Compound	Space group	Case	Method	Remark	Result
KOLi·2H2O	Pca2_1, no. 29	-	ML-r2SCAN	-	mh 11 m₀
VRh	P63/mmc	(20-23) surface	ML-r2SCAN	-	WF 4.4 eV
Cu2MnO4	Fdd2	-	ML-HSE06	-	estimated band gap 1.9 eV
PbTi on amorphous Al2O3 with 7 O/nm² between them	-	-	ML-r2SCAN	a learned potential made the glass	unrelaxed work of separation 2.5 J/m^2
Zn6Cr3Cu3As3Rh	Cmm2, no. 35	-	ML-r2SCAN	-	modulus of rigidity 47 GPa
Ca3PuBe3Ga2As7	P-1, no. 2	-	ML-r2SCAN	-	electron band mass 4 m₀
amorphous Si0.7Ca0.24Y0.06O1.413N0.211	-	-	ML-r²SCAN+rVV10	a learned potential made the glass	Young's modulus (Y) 84 GPa
largely disordered Mg3Ti electrode on amorphous Al2O3	-	-	ML-r2SCAN	a learned potential made the glass	unrelaxed work of separation 2.5 J/m^2
RbNaTcBr6	P2_1, no. 4	-	ML-r²SCAN+rVV10	-	estimated band gap 1.8 eV
ZnTe	P63mc	N on Te's site, in the growth that favours it most	ML-r²SCAN+rVV10 with HSE06 band edges	further charges may be stable	formation energy (EF = Eg/2) 1.5 eV
amorphous Mg0.6Zr0.4O1.4/4H-SiC	-	-	ML-r²SCAN with hybrid band edges	a learned potential made the glass; this method failed a lab check	electron injection barrier 0.5 eV
Hf9CrP9Ru2	R3, no. 146	-	ML-r2SCAN	-	ΔHf -1.2 eV atom⁻¹
NaBaAgH4	P3m1, no. 156	-	ML-r2SCAN	-	electron band mass 0.7 m₀
CsTl2NbO4	Pmn2_1, no. 31	-	ML-r²SCAN and r²SCAN+rVV10	-	electronic part of the relative permittivity (εel) 3.9
BaHfSe3	P6_3cm, no. 185	vacancy on the selenium sublattice (V_Se), Δμ at the growth limit of lowest defect ΔHf	ML-r²SCAN with HSE06 band edges	further charges may be stable	formation energy (EF = Eg/2) -0.6 eV
Sr9Cr3Ga3SnN4	I-4m2, no. 119	-	ML-r²SCAN+rVV10	-	Drude plasma frequency 1.8 eV
Zn0.4375Cd0.375Mg0.1875S0.1875Te0.8125/In0.375Al0.625As0.375Sb0.625 on GaSb(001)	-	-	ML-HSE06 + SOC	this method failed a lab check	electron barrier from Zn0.4375Cd0.375Mg0.1875S0.1875Te0.8125 into In0.375Al0.625As0.375Sb0.625 0.1 eV
amorphous Si43B26N31 (at.%, mass density 2.064 g cm⁻³)	-	-	ML-r²SCAN+rVV10	a learned potential made the glass	ΔE_form -0.3 eV atom⁻¹
Co2ZnAu	Fm-3m, no. 225	(110) surface	ML-RPBE	-	DFT-RPBE adsorption energy E_ads of H -0.3 eV
Ba4AlSiGe2Rh4	Amm2, no. 38	-	ML-r²SCAN+rVV10	-	ΔHf -0.7 eV atom⁻¹
Ca3Ir	Cmcm, no. 63	-	ML-r²SCAN, quasi-harmonic to first order	-	αV/3 at 300 K (r2SCAN) 15 ×10⁻⁶ K⁻¹
LiHfTi2Mg4	P2_1/m, no. 11	-	ML-r2SCAN	-	compression modulus 53 GPa
amorphous Ge17As52Sb22Se9 (at.%)	-	-	ML-r²SCAN+rVV10	a learned potential made the glass	ΔE_form 0.1 eV atom⁻¹
Ta7Mo5	Cmmm	-	ML-r2SCAN	-	compression modulus 233 GPa